Rough figures, taken from calculations and perturbed at random

zinc-blende GaAs (F4̄3m, no. 216), defect pair of a gallium antisite on the arsenic site and a zinc substitutional on gallium (GaAs–ZnGa) by approximate HSE06 -> binding energy (positive if they attract) (Ga_As(+1) + Zn_Ga(-1) + h⁺ → Ga_As–Zn_Ga(+1)) 0.53 eV
3C-SiC (F4̄3m, no. 216), defect pair of a boron substitutional on silicon and a carbon vacancy defect (BSi–VC) by approximate HSE06 -> binding energy (positive if they attract) (B_Si(-1) + v_C(+2) → B_Si–v_C(+1)) 2.85 eV
wurtzite GaN, gallium-vacancy-assisted migration of gallium-site hafnium, doubly negative by approximate HSE06 -> migration barrier (within the (0 0 1) plane) 2.62 eV
wurtzite AlN (P63mc), Be on Al's site next to a vacancy of Al by approximate HSE06 (remark: Be_Al–v_Al(+1) can rearrange into a lower defect; the host may rearrange around Be_Al–v_Al(+1); Be_Al–v_Al can rearrange into a lower defect; v_Al can rearrange into a lower defect) -> binding energy (positive if they attract) (Be_Al(0) + v_Al(+1) → Be_Al–v_Al(+1)) 1.54 eV
monoclinic HfO₂, defect pair of an indium substitutional on hafnium and a nitrogen substitutional on oxygen (InHf–NO) by approximate HSE06 -> binding energy (positive if they attract) (In_Hf(-1) + N_O(+4) → In_Hf–N_O(+3)) 1.26 eV
bixbyite In₂O₃, defect pair of a zirconium substitutional on indium and an oxygen interstitial (Zr_In–Oᵢ) by approximate HSE06 -> binding energy (positive if they attract) (between neutral defects) 1.02 eV
ordered Hf₀.₅Zr₀.₅O₂ (Pc, no. 7), defect pair of a lanthanum substitutional on zirconium and a titanium substitutional on hafnium (LaZr–TiHf), an ordered alloy by approximate HSE06 (remark: the host may rearrange around La_Zr–Ti_Hf(+1)) -> transition level above valence band (+1/0) 0.46 eV
hafnon (HfSiO₄), defect pair of a lanthanum substitutional on hafnium and a lanthanum substitutional on hafnium (LaHf–LaHf) by approximate HSE06 -> transition level above valence band (-1/-2) 1.05 eV
zinc-blende InP, defect pair of a zinc substitutional on indium and an indium vacancy defect (ZnIn–VIn) by approximate HSE06 (remark: Zn_In–v_In(0) can rearrange into a lower defect; the host may rearrange around Zn_In–v_In(0); Zn_In–v_In can rearrange into a lower defect; v_In(0) can rearrange into a lower defect; the host may rearrange around v_In(0); v_In can rearrange into a lower defect) -> binding energy (positive if they attract) (between neutral defects) 1.92 eV
α-Al2O3 (R-3c), La on Al's site next to a vacancy of O by approximate HSE06 -> binding energy (positive if they attract) (La_Al(0) + v_O(+2) → La_Al–v_O(+2)) 2.22 eV
α-quartz SiO₂, defect pair of a hafnium substitutional on silicon and a nitrogen substitutional on oxygen (HfSi–NO) by approximate HSE06 (remark: the host may rearrange around Hf_Si–N_O(+4); Hf_Si–N_O(+4) may not be converged) -> binding energy (positive if they attract) (Fermi level at the valence band's top) 1.87 eV
GeO2 (P3121), Al migration by the interstitial mechanism, α-quartz, charge +3 by approximate r²SCAN -> migration barrier (along [0 0 1]) 0.41 eV